Output of a DFT surrogate for possibly hypothetical materials (not calculations):

1. Ru₃O₄ [Pmn2₁]: ML-r²SCAN modulus of rigidity (G) 100 GPa
2. Mg4Se2SO [Pnma]: ML-HSE06 high-frequency dielectric constant 4.67